Surrogate-model predictions

P-3m1 CaZn2As2(10-11) on P-3m1 Nd2O2Se(01-11) | ML-r2SCAN+rVV10 | ideal work of separation (W_sep) 1 J m-2